A fitted model's guesses (not first-principles results)

When F-43m AlAs(110) on Pa-3 PtP2(100) is calculated with ML-r2SCAN+rVV10 with HSE06 band edges, the valence band offset (AlAs relative to PtP2) is -0.32 eV. We ran ML-r2SCAN with HSE06 band edges on InAlP2(001) with a BaGe overlayer (remark: this method failed a lab check) and found that its electron Schottky barrier is 0.95 eV. We ran ML-r²SCAN on a-SiO2/(Ge,V)O_x/a-HfO2 (Ge:V = 50:50 in the interlayer) (remark: a learned potential made the glass; this method failed a lab check; the HfO2 is largely crystalline) and found that its threshold voltage shift is -0.179 V. When the tetragonal TiBeN2(111) surface [I-42d] (from the bulk band edges) is calculated with ML-r²SCAN, the IP is 5.19 eV.